Calculated results with some random noise added

| Crystal | Symmetry | Case | Method | (0/+1) charge transition level above the VBM [eV] |
|---|---|---|---|---|
| monoclinic hafnium oxide | P2$_1$/c | In-Li pair (In$_{Hf}$–Li$_{i}$) | approximate HSE | 0.29 |